Surrogate-model predictions

{"compound": "Fm-3m TiN(100) on Fm-3m Pb(110)", "method": "surrogate r²SCAN+rVV10", "separation work [J/m2]": 0.8}
{"compound": "Fm-3m Au(110) on Pnma ZrGe(110)", "method": "surrogate r²SCAN+rVV10", "separation work [J/m2]": 2.4}
{"compound": "cubic BaMoO3(110) grown on α-Pt2Si(101)", "method": "surrogate r²SCAN+rVV10", "separation work [J/m2]": 1.2}
{"compound": "rhombohedral Sr3P2O8(01-12) grown on orthorhombic ScAlO3(001)", "method": "surrogate r²SCAN+rVV10", "separation work [J/m2]": 1.7}
{"compound": "orthorhombic CaAg(010) grown on rhombohedral Ba2NF(01-12)", "method": "surrogate r²SCAN+rVV10", "remark": "this method failed a lab check: work of separation", "separation work [J/m2]": 0.7}
{"compound": "tetragonal TaAs(001) grown on tetragonal HfO2(001)", "method": "surrogate r²SCAN+rVV10", "remark": "this method failed a lab check: work of separation", "separation work [J/m2]": 1.3}
{"compound": "L10 NbIr(110) grown on fluorite-type NiSi2(111)", "method": "surrogate r²SCAN+rVV10", "separation work [J/m2]": 3.8}
{"compound": "tetragonal NbPd3(101) grown on cubic CaO(100)", "method": "surrogate r²SCAN+rVV10", "remark": "this method failed a lab check: work of separation", "separation work [J/m2]": 1.7}
{"compound": "hexagonal NiSb(10-10) grown on tetragonal Ba3SiO5(112)", "method": "surrogate r²SCAN+rVV10", "remark": "this method failed a lab check: work of separation", "separation work [J/m2]": 0.6}
{"compound": "cubic Y2Ti2O7(100) grown on cubic RbBr(100)", "method": "surrogate r²SCAN+rVV10", "separation work [J/m2]": 0.6}
{"compound": "B2O3(01−11) (trigonal boria structure) with a Pt(001) overlayer", "method": "surrogate r²SCAN+rVV10", "remark": "this method failed a lab check: a work of adhesion's change between two substrates", "ideal work of separation (W_sep) [J/m2]": 0.4}
{"compound": "tetragonal FePt(100) grown on cubic Co2MnSi(110)", "method": "surrogate r²SCAN+rVV10", "separation work [J/m2]": 4.2}
{"compound": "trigonal CaZn2P2(0001) grown on trigonal MgI2(0001)", "method": "surrogate r²SCAN+rVV10", "separation work [J/m2]": 0.3}
{"compound": "hexagonal Cr2AlC(0001) grown on hexagonal Al5C3N(0001)", "method": "surrogate r²SCAN+rVV10", "remark": "this method failed a lab check: work of separation", "separation work [J/m2]": 2.3}
{"compound": "C40 TaGe2(0001) grown on hexagonal NbAu2(11-20)", "method": "surrogate r²SCAN+rVV10", "separation work [J/m2]": 3.5}
{"compound": "fcc Cu(100) grown on tetragonal Sm2O2Te(103)", "method": "surrogate r²SCAN+rVV10", "remark": "this method failed a lab check: work of separation", "separation work [J/m2]": 1.3}
{"compound": "orthorhombic Pd3Te2(010) grown on L10 NbIr(110)", "method": "surrogate r²SCAN+rVV10", "separation work [J/m2]": 3.2}
{"compound": "YVO4(100) (zircon structure) with a Pd(111) overlayer", "method": "surrogate r²SCAN+rVV10", "remark": "this method failed a lab check: a work of adhesion's change between two substrates", "ideal work of separation (W_sep) [J/m2]": 0.9}
{"compound": "P63/mmc Ti2AlN(0001) on Cmcm YSi(010)", "method": "surrogate r²SCAN+rVV10", "separation work [J/m2]": 2.5}
{"compound": "monoclinic MoO2(10-1) grown on orthorhombic Au2O3(010)", "method": "surrogate r²SCAN+rVV10", "remark": "this method failed a lab check: work of separation", "separation work [J/m2]": 1.7}
{"compound": "ZrSi2(001) (C49 structure) with a Sb(0001) overlayer", "method": "surrogate r²SCAN+rVV10", "remark": "this method has passed no lab check, and failed one on pairs that react", "ideal work of separation (W_sep) [J/m2]": 0.8}
{"compound": "Nb2O5(100) (B-type pentoxide structure) with an Os(0001) overlayer", "method": "surrogate r²SCAN+rVV10", "remark": "this method failed a lab check: a work of adhesion's change between two substrates", "ideal work of separation (W_sep) [J/m2]": 1.5}
{"compound": "Fm-3m Al(100) on I41/amd TiO2(101)", "method": "surrogate r²SCAN+rVV10", "remark": "this method failed a lab check: work of separation", "separation work [J/m2]": 1}
{"compound": "hexagonal C(0001) grown on hexagonal Hf(10-10)", "method": "surrogate r²SCAN+rVV10", "separation work [J/m2]": 1.2}